Properties predicted by machine learning for known or invented materials (not simulated directly)

With ML-DFT-r2SCAN, we obtain for IrRu$_3$Ti$_2$ (P6$_3$/mmc, no. 194) a B$_0$ of 260 GPa.
With ML-DFT-r2SCAN, we obtain for GaH$_3$K (Pmm2, no. 25) a B$_0$ of 14.5 GPa.
Calculations on PSbZr (Pnma, no. 62) with ML-DFT-r2SCAN yield a B$_0$ of 107 GPa.
Calculations on AsMnNiO$_6$ (P-31c, no. 163) with ML-r2SCAN+U yield a B$_0$ of 177 GPa.
With ML-DFT-r2SCAN, we obtain for K$_2$Na$_2$O$_9$Th$_2$U (Cmmm, no. 65) a B$_0$ of 69 GPa.
Calculations on La6OsO12 (R-3) with ML-DFT-r2SCAN yield a B$_0$ of 129 GPa.
With ML-DFT-r2SCAN, we obtain for CaSc$_4$Zn$_2$ (P4$_2$/mnm, no. 136) a B$_0$ of 55 GPa.
Calculations on GaNi$_9$Y$_2$ (Cmmm, no. 65) with ML-DFT-r2SCAN yield a B$_0$ of 159 GPa.